Compound & Space group & Case & Method & Remark & Result \\
\hline
Tb3AlC & Pm-3m & - & ML-DFT-r2SCAN & - & shear modulus 67 GPa \\
BeAl$_2$GeN$_4$ & No. 2 & temperature: 300 & ML-DFT-r2SCAN & - & mean lattice thermal conductivity with one isotope of each element at 300 K by the Boltzmann equation in r2SCAN 73 W/(m K) \\
Tl3LuInAlAt18 & P21212 & - & ML-r2SCAN+rVV10 & - & predicted band gap 1.3 eV \\
CaOSb2 & R-3m & (10-17) surface & ML-DFT-r2SCAN & - & surface energy 0.3 J/m2 \\
NaAuS & No. 12 & Na monovacancy & ML-r2SCAN+rVV10 with HSE06 band edges & further charges may be stable & transition level above valence band (0/-1) 0.3 eV \\
a-NiN (atomic ratio Ni:N = 82:18) & - & - & ML-DFT-r2SCAN & a learned potential made the glass & density 8.2 g/cm³ \\
monolayer SnSe2 on Ga(010) & - & - & ML-r2SCAN+rVV10 with HSE06 band edges & this method failed a lab check & electron barrier 0.4 eV \\
Na$_3$Al$_2$B$_{18}$As$_6$ & No. 166 & - & ML-r2SCAN+rVV10 & - & formation energy -0.2 eV/atom \\
BaHo2S4 & Pnma & (001) surface, from the bulk band edges & ML-DFT-r2SCAN & 4f levels left out & ionization energy 5.8 eV \\
In$_2$Si(0001) & No. 164 & - & ML-r2SCAN+rVV10 & - & work function 4.0 eV \\
CsIrTeO6 & Imma & at 300 K & ML-DFT-r2SCAN & - & isotopically pure lattice thermal conductivity 6 W/(m K) \\
Rh(001)/YTaO$_4$($\bar{1}$11) & - & - & ML-r2SCAN+rVV10 with HSE06 band edges & - & electron barrier 2.3 eV \\
Ca$_3$SnS$_4$ & No. 221 & - & ML-HSEsol & - & predicted band gap 0.7 eV \\
Zr$_3$Nb$_6$GaIr$_9$Ru$_9$ & No. 123 & - & ML-DFT-r2SCAN & - & plasma frequency 3.7 eV \\
Co3Lu on amorphous HfO2 with 4.5 O/nm² between them & - & - & ML-DFT-r2SCAN & a learned potential made the glass; this method failed a lab check & effective work function 3.9 eV \\
SrHgS$_2$ & No. 8 & - & ML-r2SCANh & - & formation energy -1.3 eV/atom \\